ML estimates for materials that may not exist.

1. tetragonal Sn4Se (P-421c, no. 114): ML-DFT (r2SCAN) average linear thermal expansion coefficient at 300 K 9 ppm/°C
2. Er3Al5O12 (Ia-3d): ML-r2SCAN, quasi-harmonic to first order direction-averaged linear expansion coefficient αL(300 K) computed with the r2SCAN functional 7 ppm/°C
3. cubic CuBe2 (Fd-3m, no. 227): ML-DFT (r2SCAN) average linear thermal expansion coefficient at 300 K 12 ppm/°C
4. tetragonal Ac2CuO4 (P4/nmm, no. 129): ML-DFT (r2SCAN) average linear thermal expansion coefficient at 300 K 11 ppm/°C
5. Mg18Sn5Ir3Pt10 (R3): ML-r2SCAN, quasi-harmonic to first order direction-averaged linear expansion coefficient αL(300 K) computed with the r2SCAN functional 12 ppm/°C
6. hexagonal VRuP (P-62m, no. 189): ML-DFT (r2SCAN) average linear thermal expansion coefficient at 300 K 8 ppm/°C
7. Rb4RuO4 (I4/m): ML-DFT (r2SCAN) average linear thermal expansion coefficient at 300 K 22 ppm/°C
8. tetragonal Na2LiFeF6 (P42/mmc, no. 131): ML-r2SCAN, quasi-harmonic to first order direction-averaged linear expansion coefficient αL(300 K) computed with the r2SCAN functional 33 ppm/°C
9. monoclinic Li3Si3Bi7As2S16 (C2/c, no. 15): ML-r2SCAN+rVV10, quasi-harmonic to first order direction-averaged linear expansion coefficient αL(300 K) computed with the r2SCAN functional 17 ppm/°C
10. orthorhombic Ni3S (Cmcm, no. 63): ML-DFT (r2SCAN) average linear thermal expansion coefficient at 300 K 13 ppm/°C
11. cubic Ti2MoAs (Fm-3m, no. 225): ML-r2SCAN, quasi-harmonic to first order direction-averaged linear expansion coefficient αL(300 K) computed with the r2SCAN functional 10 ppm/°C
12. hexagonal CaPd2Si (P63/mmc, no. 194): ML-r2SCAN, quasi-harmonic to first order direction-averaged linear expansion coefficient αL(300 K) computed with the r2SCAN functional 14 ppm/°C
13. monoclinic bismuth iridate (C2/m, no. 12): ML-DFT (r2SCAN) average linear thermal expansion coefficient at 300 K 6 ppm/°C
14. MgZnO2 (R3): ML-DFT (r2SCAN) average linear thermal expansion coefficient at 300 K 4 ppm/°C
15. orthorhombic NbFGe (Pnma, no. 62): ML-DFT (r2SCAN) average linear thermal expansion coefficient at 300 K 11 ppm/°C
16. tetragonal Cu2MgGeTe4 (I-42m, no. 121): ML-r2SCAN+rVV10 average linear thermal expansion coefficient at 300 K 8 ppm/°C